Source of all values: a machine-learned model estimating the named method's output, not calculations or measurements. Some random noise has been added.

If surrogate r2SCAN+rVV10 is used for the Tl(0001)/W2C(101) interface after the addition of 6.3 atoms/nm² of B (remark: this method has passed no lab check, and failed one on pairs that react), the resulting relaxed separation work (lower of the values for leaving the impurity on the film or on the substrate) is 1.3 J/m².
System: Ag(111)/NiSi2(111) with 8.0 atoms/nm² of S between film and substrate (remark: this method has passed no lab check, and failed one on pairs that react); functional: surrogate r2SCAN+rVV10; relaxed separation work (lower of the values for leaving the impurity on the film or on the substrate): about 0.9 J/m².
The surrogate r2SCAN+rVV10 result for the relaxed film-substrate work of separation of the RuAl(110)/LaScO3(001) boundary decorated with S at a coverage of 0.75 ML (remark: this method failed a lab check: a work of adhesion's change between two substrates) is 0.4 J/m².
The surrogate r2SCAN meta-GGA data give the relaxed film-substrate work of separation for ZrN(001) covered first with Cr at an areal density of 2.1 nm^-2 and then with CuZn(110) (remark: not checked against measurements) as 2.12 J/m².
The surrogate r2SCAN meta-GGA number for the work of separation (relaxed separated slabs minus the joined interface, per unit area, with the impurity on its preferred side) of Ag(111)/RuO2(110) with 4.3e14 atoms/cm² of Si between film and substrate (remark: not checked against measurements) is 0.86 J/m².
